Machine-learning estimates, not calculations

ML-r²SCAN+rVV10 predicts that Pmmn Cu3Sn(021) on I4/mcm CoSn2(100) has a work of separation of 1.56 J/m².

ML-r²SCAN+rVV10 predicts that trigonal PtTe2 (0001) deposited on cubic ScSb (100) has a work of separation of 0.48 J/m².

ML-r²SCAN+rVV10 gives orthorhombic RbO (001) deposited on hexagonal CdS (11-20) a work of separation of 0.29 J/m².

ML-r²SCAN+rVV10 gives orthorhombic V3B4 (001) deposited on orthorhombic Na2PtO2 (011) (remark: this method failed a lab check: work of separation) a work of separation of 1.31 J/m².

ML-r²SCAN+rVV10 predicts that Pm-3m TmIn3(100) on Pm-3n V3Ge(110) has a work of separation of 3.47 J/m².

ML-r²SCAN+rVV10 predicts that Pm-3m Ti3AlC(111) on C2/m Ni3Sn4(100) has a work of separation of 3.35 J/m².

ML-r²SCAN+rVV10 predicts that rhombohedral PdCoO2 (0001) deposited on hexagonal Ti3AlC2 (0001) has a work of separation of 7.03 J/m².

ML-r²SCAN+rVV10 predicts that an Ir (001)/valentinite-type Sb2O3 (100) stack (remark: this method failed a lab check: a work of adhesion's change between two substrates) has a work of separation of 1.04 J/m².